Zr2Ru3Ge2 (R3m); ML-r²SCAN shifted to the HSE06 gap; estimated onset above band gap 0.183 eV
CsBi3Se5 (Pnma); ML-r²SCAN shifted to the HSE06 gap+SOC; estimated onset above band gap 0.116 eV
Cs2CaMnCl6 (R-3); ML-r²SCAN+U+rVV10 shifted to the HSE06 gap; estimated onset above band gap 0.231 eV
LiSrScCl6 (P-31c); ML-r²SCAN+rVV10 shifted to the HSE06 gap; estimated onset above band gap 0.050 eV